Machine-learning estimates, not calculations

When the N–N complex (Nᵢ–N_O) in monoclinic HfO₂ is calculated with ML-estimated HSE06, the binding energy Eb for EF = Ev + Eg/2 (positive if bound) is 0.93 eV.

When the Mn–La complex (Mn_Hf–La_Hf) in ordered Hf₀.₅Zr₀.₅O₂ [No. 7] (alloy with ordered site occupancy) is calculated with ML-HSE06, the binding energy Eb for La_Hf⁺ + Mn_Hf⁺ -> (La_Hf-Mn_Hf)²⁺ (positive if bound) is 0.51 eV.

When the Hf–Al complex (Hf_Ga–Al_Ga) in GaAs is calculated with ML-HSE06, the binding energy Eb for neutral pair from neutral constituents (positive if bound) is -0.01 eV.

When Ga on Si's site next to S on Si's site in 4H-SiC [P63mc] is calculated with estimated HSE06, the binding energy Eb for Ga_Si⁻ + S_Si⁰ -> (Ga_Si-S_Si)⁻ (positive if bound) is 0.21 eV.

When Sn on Al's site next to interstitial Cr in theta-Al2O3 [C2/m] is calculated with ML-predicted HSE06, the binding energy Eb for Sn_Al⁻ + Crᵢ⁰ -> (Sn_Al-Crᵢ)⁻ (positive if bound) is 0.83 eV.

When the Cr–C complex (Crᵢ–Cᵢ) in m-ZrO₂ is calculated with ML-estimated HSE06, the binding energy Eb for neutral pair from neutral constituents (positive if bound) is 1.99 eV.

When the Na–vacancy complex (Naᵢ–V_Si) in Si is calculated with surrogate HSE06, the binding energy Eb for V_Si⁻ + Naᵢ⁺ -> (V_Si-Naᵢ)⁰ (positive if bound) is 1.02 eV.